Estimates for ideal, clean interfaces

ML-r2SCAN+rVV10 gives the Fm-3m Al(111)/P21/m ZrTe3(001) interface an interfacial work of separation of 0.73 J/m2.
ML-r2SCAN+rVV10 gives the P4/nmm ZrS(001)/P4/nmm BiOF(001) interface (remark: this method failed a lab check: work of separation) an interfacial work of separation of 1.1 J/m2.
ML-r2SCAN+rVV10 predicts that the R-3c PrAlO3(01-12)/R-3m B6O(01-12) interface has an interfacial work of separation of 2.73 J/m2.
ML-r2SCAN+rVV10 predicts that the Fm-3m Xe(110)/P4/nmm AcOCl(001) interface has an interfacial work of separation of 0.15 J/m2.
ML-r2SCAN+rVV10 predicts that the Pm-3m CoGa(110)/Pmc21 AlInN2(100) [wurtzite (11-20)] interface (remark: this method failed a lab check: work of separation) has an interfacial work of separation of 1.72 J/m2.
ML-r2SCAN+rVV10 predicts that Ga(010) on HfO2(101) (tetragonal zirconia structure) (remark: this method failed a lab check: a work of adhesion's change between two substrates) has an interfacial work of separation of 0.75 J/m2.
ML-r2SCAN+rVV10 predicts that the Ca(001)/TiB(210) (FeB structure) interface (remark: this method has passed no lab check, and failed one on pairs that react) has an interfacial work of separation of 2.04 J/m2.
ML-r2SCAN+rVV10 gives the P4/mbm V3B2(110)/R-3m PdCoO2(01-12) interface an interfacial work of separation of 4.37 J/m2.
ML-r2SCAN+rVV10 gives the Fm-3m ThN(100)/Fm-3m ThSe(100) interface an interfacial work of separation of 1.25 J/m2.
ML-r2SCAN+rVV10 predicts that the Pmn21 TaIrTe4(001)/R-3m RbNdS2(0001) interface (remark: this method failed a lab check: work of separation) has an interfacial work of separation of 0.26 J/m2.
ML-r2SCAN+rVV10 predicts that the Pm-3m TaIr3(110)/P63/mmc Zr(10-10) interface has an interfacial work of separation of 5.69 J/m2.
ML-r2SCAN+rVV10 predicts that the Fm-3m LaTe(100)/Fm-3m CaO(100) interface (remark: this method failed a lab check: work of separation) has an interfacial work of separation of 0.49 J/m2.
ML-r2SCAN+rVV10 gives the Pm-3m LuPd(100)/P41212 Ti5Si4(001) interface an interfacial work of separation of 3.27 J/m2.
ML-r2SCAN+rVV10 gives the Fm-3m TiN(100)/I4/mmm In(101) interface an interfacial work of separation of 0.97 J/m2.